Estimates for ideal, clean interfaces

Within ML-predicted r2SCAN+rVV10, Fm-3m LaS(100) on Fd-3m Ge(110) (remark: this method failed a lab check: work of separation) is found to have an ideal work of separation (W_sep) of 1.76 J/m^2.
P4/mmm FePt(100) on Fd-3m LaNi2(100) was studied in ML-predicted r2SCAN+rVV10, where its ideal work of separation (W_sep) equals 3.63 J/m^2.